Estimated by a model fitted to DFT

At the ML-estimated r2SCAN+rVV10 level, hexagonal Cr2AlC (10-10) grown on cubic VN (100) shows a separation work of 1.41 J/m^2.
According to ML-estimated r2SCAN+rVV10, trigonal CaI2 (0001) grown on cubic AlP (100) has a separation work of 0.22 J/m^2.
According to ML-estimated r2SCAN+rVV10, Ni (001) on a MgB2 (10−11) (aluminium diboride structure) substrate (remark: this method has passed no lab check, and failed one on pairs that react) has an ideal work of separation (W_sep) of 4.25 J/m^2.
According to ML-estimated r2SCAN+rVV10, cubic Mo3Si (100) grown on cubic LaPb3 (111) has a separation work of 2.33 J/m^2.